Q: What does ML-r²SCAN+rVV10 with HSE06 band edges give for I41/a CaMoO4(001) on Pa-3 RuTe2(110)?
A: The VBO (CaMoO₄ − RuTe₂) is -3.1 eV.

Task: estimate the ML-r²SCAN+rVV10 with HSE06 band edges result for trigonal CaMg₂As₂(101̄1) grown on M'-GdTaO₄(010) (remark: 4f levels left out).
Answer: VBO (CaMg₂As₂ − GdTaO₄) 4.7 eV

Task: estimate the ML-r²SCAN+rVV10 with HSE06 band edges result for L-Mg₂NF(001) grown on tetragonal SrO₂(001).
Answer: VBO (Mg₂NF − SrO₂) 1.4 eV

Task: estimate the ML-r²SCAN+rVV10 with HSE06 band edges result for Pmc21 ScAlN2(010) [wurtzite (10-10)] on I4/mmm Ba2ZrS4(001).
Answer: VBO (ScAlN₂ − Ba₂ZrS₄) 0.4 eV